Within ML-DFT (r2SCAN), the (01-12) surface of BaCaNiMoO6 in R3 is found to have a surface energy of 0.95 J/m².
Within ML-r2SCAN+rVV10, the (102) surface of Mg2Be3Cd10Hg5Te20 in P21 is found to have a surface energy of 0.33 J/m².
Within ML-DFT (r2SCAN), a (211) slab of VTiB₄ in Pbam is found to have a surface energy of 2.65 J/m².
Within ML-RPBE, a (201) slab of Ru₃La₄ in C2/m is found to have a surface energy of 0.61 J/m².
Within ML-DFT (r2SCAN), a (0001) slab of AuBa₆As in P-31c is found to have a surface energy of 0.30 J/m².
Within ML-r2SCAN+U, the (001) surface of CaSr4O5 in P-1 is found to have a surface energy of 0.68 J/m².
A (11-2) slab of zinc pyrovanadate in P2₁/c was studied in ML-r2SCAN+U+rVV10, where its surface energy equals 0.79 J/m².
Within ML-DFT (r2SCAN), a (011) slab of Ni₅ZrP₂ in Immm is found to have a surface energy of 1.95 J/m².
A (20-23) slab of BeBaSi in P6₃/mmc was studied in ML-DFT (r2SCAN), where its surface energy equals 0.76 J/m².
A (11-21) slab of Mn₈Zr₅B₄N₆ in P6/mmm was studied in ML-DFT (r2SCAN), where its surface energy equals 2.12 J/m².
Within ML-DFT (r2SCAN), a (210) slab of ZnCo₃ in Pm-3m is found to have a surface energy of 2.13 J/m².
A (310) slab of CuAg₂CsS₂ in C2/m was studied in ML-r2SCAN+rVV10, where its surface energy equals 0.37 J/m².